Machine-learning estimates, not calculations

## film of ScAl3(100) on SmSI(0001)
surrogate r²SCAN+rVV10 results
remark: this method failed a lab check: work of separation
work of separation W_sep: 0.41 J m⁻²

## P63/mmc AlTi4N3(0001) on P42/ncm AuI(001)
surrogate r²SCAN+rVV10 results
remark: this method failed a lab check: work of separation
work of separation W_sep: 2.1 J m⁻²

## Cmcm HfTe5(010) on P-3m1 MgBr2(0001)
surrogate r²SCAN+rVV10 results
remark: this method failed a lab check: work of separation
work of separation W_sep: 0.16 J m⁻²

## film of CoPt(001) on FeSe2(101)
surrogate r²SCAN+rVV10 results
remark: this method failed a lab check: work of separation
work of separation W_sep: 2.31 J m⁻²

## film of ZrB2(0001) on LaCu2(10-11)
surrogate r²SCAN+rVV10 results
work of separation W_sep: 4.07 J m⁻²

## R-3m Cs2O(10-14) on Fm-3m K2Se(110)
surrogate r²SCAN+rVV10 results
work of separation W_sep: 0.41 J m⁻²

## film of YSe(100) on NdPt2(100)
surrogate r²SCAN+rVV10 results
work of separation W_sep: 2.15 J m⁻²

## film of Ta2Si(101) on NbGa3(001)
surrogate r²SCAN+rVV10 results
work of separation W_sep: 3.51 J m⁻²

## film of Pd4S(100) on Ge2ON2(110)
surrogate r²SCAN+rVV10 results
remark: this method failed a lab check: work of separation
work of separation W_sep: 2.61 J m⁻²

## film of Cu(110) on GdNbO4(010)
surrogate r²SCAN+rVV10 results
remark: this method failed a lab check: work of separation
work of separation W_sep: 1.05 J m⁻²

## film of ZrSiO4(100) on hexagonal CdS(10-10)
surrogate r²SCAN+rVV10 results
work of separation W_sep: 0.46 J m⁻²

## Os(0001) in contact with rock salt-type HfC(001)
surrogate r²SCAN+rVV10 results
remark: this method has passed no lab check, and failed one on pairs that react
work of separation W_sep: 3.42 J m⁻²

## Pm-3m Ti3AlN(111) on P4/mmm PdHg(101)
surrogate r²SCAN+rVV10 results
work of separation W_sep: 3.43 J m⁻²

## P63/mcm Zr5Si3(10-10) on I4/m Ga2Te5(101)
surrogate r²SCAN+rVV10 results
remark: this method failed a lab check: work of separation
work of separation W_sep: 2.64 J m⁻²

## film of YMg(100) on LuN(100)
surrogate r²SCAN+rVV10 results
remark: this method failed a lab check: work of separation
work of separation W_sep: 1.44 J m⁻²

## film of ZnAl2O4(100) on SrO(100)
surrogate r²SCAN+rVV10 results
work of separation W_sep: 1.34 J m⁻²

## film of LaSn3(100) on Dy(10-10)
surrogate r²SCAN+rVV10 results
work of separation W_sep: 2.19 J m⁻²

## film of TaRu(101) on TaB(111)
surrogate r²SCAN+rVV10 results
work of separation W_sep: 5.21 J m⁻²

## film of cubic GeTe(110) on AlWO4(20-1)
surrogate r²SCAN+rVV10 results
work of separation W_sep: 0.6 J m⁻²

## film of YbSi2(10-11) on Au(111)
surrogate r²SCAN+rVV10 results
work of separation W_sep: 2.11 J m⁻²

## film of CaI2(0001) on GaP(111)B
surrogate r²SCAN+rVV10 results
work of separation W_sep: 0.2 J m⁻²

## La(111) in contact with MnP-type PtSi(210)
surrogate r²SCAN+rVV10 results
remark: this method has passed no lab check, and failed one on pairs that react
work of separation W_sep: 3.07 J m⁻²

## film of HfRu(110) on CaIr2P2(10-10)
surrogate r²SCAN+rVV10 results
remark: this method failed a lab check: work of separation
work of separation W_sep: 2.66 J m⁻²

## film of Ti6O(0001) on TaC(100)
surrogate r²SCAN+rVV10 results
work of separation W_sep: 3.87 J m⁻²

## film of PtCoO2(01-12) on YVO4(100)
surrogate r²SCAN+rVV10 results
remark: this method failed a lab check: work of separation
work of separation W_sep: 1.18 J m⁻²

## film of NiSi(011) on RbTmS2(10-11)
surrogate r²SCAN+rVV10 results
remark: this method failed a lab check: work of separation
work of separation W_sep: 1.01 J m⁻²

## film of KCl(110) on cubic C(100)
surrogate r²SCAN+rVV10 results
work of separation W_sep: 0.84 J m⁻²

## film of monoclinic MoTe2(001) on PbSe(110)
surrogate r²SCAN+rVV10 results
remark: this method failed a lab check: work of separation
work of separation W_sep: 0.39 J m⁻²

## Fm-3m InTe(110) on P-31m Ta2N(10-10)
surrogate r²SCAN+rVV10 results
work of separation W_sep: 2 J m⁻²

## film of Hf(0001) on Si2N2O(110)
surrogate r²SCAN+rVV10 results
remark: this method failed a lab check: work of separation
work of separation W_sep: 2.77 J m⁻²

## Fm-3m TaN(100) on Pm-3m LaPb3(100)
surrogate r²SCAN+rVV10 results
work of separation W_sep: 1.32 J m⁻²

## film of Hf5Te4(110) on Cu3Au(110)
surrogate r²SCAN+rVV10 results
work of separation W_sep: 1.68 J m⁻²